crystal  functional  remark  predicted optical band gap (Tauc) [eV]
glassy Te–Zr–Zn–Hf–O (24.5 at.% Te, 4.1 at.% Zr, 3.4 at.% Zn, 2.4 at.% Hf and 65.5 at.% O)  ML-r2SCAN with HSE06's shift  a learned potential made the glass; this method failed a lab check  3.71